Calculated results with some random noise added

Crystal, Space group, System, Method, Remark, Result
wurtzite GaN, P63mc, lithium at a gallium site paired with zinc in place of one gallium atom, approximate HSE06, the host may rearrange around Li_Ga–Zn_Ga(+1); a lower state of Li_Ga–Zn_Ga(+1) may be missing; the host may rearrange around Li_Ga–Zn_Ga(0), charge transition level (+1/0) below the conduction band minimum 2.81 eV
Ge-I, -, Si substituting for Ge in the first coordination shell of N substituting for Ge, approximate HSE06, -, energy of the 0/-1 transition above the valence band top 0.53 eV
silicon, -, nearest-neighbor pair of tellurium at a silicon site and an aluminum atom occupying a silicon site, approximate HSE06, -, binding energy when E_F lies at the valence band's top 1.45 eV
quartz (SiO2), P3221, first-neighbour pair formed by a single Si vacancy and the C-on-Si substitution, approximate HSE06, C_Si–v_Si(-2) has rearranged away from the named sites; the host may rearrange around C_Si–v_Si(-2); C_Si–v_Si(-2) may not be converged; C_Si–v_Si can rearrange into a lower defect; the host may rearrange around v_Si(-2), binding energy (positive if they attract) (C_Si(0) + v_Si(-2) → C_Si–v_Si(-2)) 1.44 eV
β-Ga2O3, -, F on O's site next to Zr on Ga's site, approximate HSE06, F_O–Zr_Ga(0) has rearranged away from the named sites; at or just beyond a band edge in HSE06, (+2/0) level measured from the valence band maximum 4.12 eV
HfZrO4, Pc, "Si on the Hf sublattice and substitutional Ga on the Hf site side by side, an ordered alloy", approximate HSE06, the host may rearrange around Ga_Hf–Si_Hf(+2); the host may rearrange around Ga_Hf(+1), association energy for Ga_Hf(+1) + Si_Hf(+1) → Ga_Hf–Si_Hf(+2) 0.3 eV
alpha-quartz GeO2, -, Al atom occupying a Ge site, approximate HSE06, -, +1/0 level relative to the VBM 0.48 eV
α-Al2O3, R-3c, Hf_Al-Si_Al pair, approximate HSE06, -, binding energy (positive if they attract) (Hf_Al(+1) + Si_Al(-1) → Hf_Al–Si_Al(0)) 2.5 eV
HfO2, Pca21, one Ti atom in place of a host Hf atom immediately neighbouring Zr on the Hf sublattice, approximate HSE06, -, pair binding energy at total charge +1 -0.37 eV
fluorite CaF2, -, complex of O in place of one F atom and a Ca vacancy, approximate HSE06, the host may rearrange around O_F–v_Ca(-1); O_F–v_Ca can rearrange into a lower defect, "-1/-2 level, VBM-referenced 3.59 eV"
HfSiO4, I41/amd, "migration of interstitial Cl, zircon-type, charge +1", approximate HSE06, "The lowest form's or the saddle's largest moves, in the smaller cell and then in HSE06, add up to over 0.8 Å, so HSE06's value is less sure", long-range migration barrier (along [0 0 1]) 0.8 eV
"SiGe, ordered as zinc blende (the real alloy is random)", -, Cu atom at an interstitial site [+1], approximate r2SCAN, "The lowest form's or the saddle's largest moves, in the smaller cell and then in HSE06, add up to over 0.8 Å, so HSE06's value is less sure", long-range migration barrier (in all three dimensions) 0.19 eV
WS2, P63/mmc, "Ca interstitial in the +2 charge state, bulk 2H", approximate r2SCAN, "r2SCAN's barrier changed by -0.29 eV from the smaller supercell to the larger, so it may not be converged in the cell's size", kinetic barrier to long-range diffusion (within the (0 0 1) plane) 1.29 eV
LiTaO3, -, "Pd interstitial [+2], rhombohedral, unpaired electrons: 2", approximate r2SCAN, "If the spin changes on the way, to 0 unpaired electrons, the barrier in r2SCAN could be as low as 1.75 eV; If the spin changes on the way, to 0 unpaired electrons, the barrier in HSE06 could be as low as 1.71 eV", diffusion barrier (in all three dimensions) 2.29 eV
anatase TiO2, -, W in interstitial configuration carrying total charge +6, approximate HSE06, "In r2SCAN a form with the displaced host atom further from the guest, or the host further rearranged, lies up to 0.5 eV below the lowest compact form", migration barrier (in all three dimensions) 2.54 eV
monoclinic ZrO2, P21/c, nearest-neighbor pair of Ge replacing a Zr atom and Al on the Zr site, approximate HSE06, -, charge-conserving binding energy for Al_Zr(-1) + Ge_Zr(0) → Al_Zr–Ge_Zr(-1) 0.73 eV
SiC, P63mc, "interstitial Ar atom [0], 4H", approximate r2SCAN, At the highest saddle the closed shell isn't the lowest electronic state, migration enthalpy (within the (0 0 1) plane) 2.84 eV
tetragonal SrTiO3, -, complex of aluminum at a titanium site and magnesium substituting for titanium, approximate HSE06, "sensitive to the host's soft mode; the perfect host can distort, which the reference lacks", E_C − ε(-1/-3) 2.7 eV
zincite (ZnO), -, Li in place of one Zn atom next to a missing Zn atom, approximate HSE06, -, -2/-3 level relative to the VBM 1.77 eV
wurtzite AlN, P63mc, complex of carbon at a nitrogen site and a vacancy on the aluminum site, approximate HSE06, C_N–v_Al can rearrange into a lower defect, ε(-2/-3) above the valence band maximum 3.1 eV
MgO, Fm-3m, nitrogen atom occupying an oxygen site, approximate HSE06, -, position of the +1/0 level above the VBM 0.84 eV
2H-WSe2, P63/mmc, Nb on W's site next to a vacancy of W, approximate HSE06, -, reaction energy gain for Nb_W(-1) + v_W(-2) → Nb_W–v_W(-3) -0.53 eV
β-Si3N4, P63/m, tin substituting for silicon, approximate HSE06, -, (0/-2) level measured from the valence band maximum 3.94 eV
InGaZnO4, P2/m, "N occupying one O site with substitutional W on the In site as its nearest neighbour, an ordered alloy", approximate HSE06, -, ε(+2/+1) measured down from the conduction band edge 0.55 eV
cubic BN, -, nearest-neighbour configuration of the B vacancy and the Be_B substitutional defect, approximate HSE06, Be_B–v_B(-4) may not be converged; Be_B–v_B can rearrange into a lower defect; v_B(-3) may not be converged, binding energy (Fermi level at the conduction band's bottom) -2.07 eV
rhombohedral LaAlO3, R-3c, F substituting for O paired with Sr at a site normally held by La at nearest-neighbour distance, approximate HSE06, -, ε(+1/0) referenced to the valence band edge -0.01 eV
rutile SnO2, -, Ca replacing a Sn atom, approximate HSE06, -, transition level above valence band (+1/0) 0.86 eV
Si2N2O, Cmc21, Al at a Si site paired with C on the N site, approximate HSE06, -, association energy for Al_Si(0) + C_N(0) → Al_Si–C_N(0) 0.14 eV
zinc-blende InP, -, S on P's site next to a vacancy of P, approximate HSE06, -, binding energy (Fermi level at mid-gap) -0.14 eV
diamond, -, nearest-neighbour pair of the O-on-C substitution and substitutional Be on the C site, approximate HSE06, -, binding energy (positive if they attract) (Be_C(0) + O_C(+1) → Be_C–O_C(+1)) 5.31 eV
TiSi2, -, "Sn(Ti) diffusing via V(Ti), C54", approximate r2SCAN, -, energy barrier for diffusion (excluding formation) (along [1 0 1]) 3.99 eV
cuprite Cu2O, -, Ag_int [+1], approximate r2SCAN, "The lowest form's or the saddle's largest moves, in the smaller cell and then in HSE06, add up to over 0.8 Å, so HSE06's value is less sure", long-range migration barrier (in all three dimensions) 0.05 eV